Estimated by a model fitted to DFT

Crystal	Symmetry	Case	Functional	Remark	Result
monoclinic HfO2	-	K interstitial in the first coordination shell of interstitial N	surrogate HSE06	shallow levels aren't counted	ε(+3/+2) − E_V 1.79 eV
α-Al2O3	R-3c	complex of a scandium atom occupying an aluminum site and an extra, interstitial copper atom	ML-predicted HSE06	shallow levels aren't counted	+3/+2 ionization level above the VBM 0.82 eV
cubic Y2O3	Ia-3	Ta_Y substitution next to zinc substituting for yttrium	ML-predicted HSE06	shallow levels aren't counted	location of ε(+1/0) above the valence band edge 4.68 eV
quartz-type GeO2	-	1NN complex of one Si atom in place of a host O atom with a single Li atom replacing Ge	ML-estimated HSE06	shallow levels aren't counted	+3/+2 ionization level above the VBM 2.21 eV
beta-Si3N4	P63/m	Zn in place of one Si atom paired with a Cr interstitial	ML-estimated HSE06	shallow levels aren't counted	-1/-2 thermodynamic level (from VBM) 4.97 eV
low quartz (SiO2)	-	Al at a Si site next to Sr on the Si site	ML-estimated HSE06	shallow levels aren't counted	transition level above valence band (0/-1) 2.21 eV
germanium	-	Mn_i-Na_i complex	estimated HSE06	shallow levels aren't counted	+1/0 ionization level above the VBM 0.73 eV
wurtzite AlN	-	nearest-neighbor pair of a Se atom occupying a N site and a Sc_Al substitution	ML-HSE06	shallow levels aren't counted	(+1/0) level measured from the valence band maximum 4.93 eV